Predictions of a model fitted to DFT for possibly hypothetical materials

* GdNiGa2 (Cmcm): ML-r2SCAN, quasi-harmonic to first order mean linear thermal expansion coefficient at 300 K from r2SCAN 13 ppm/K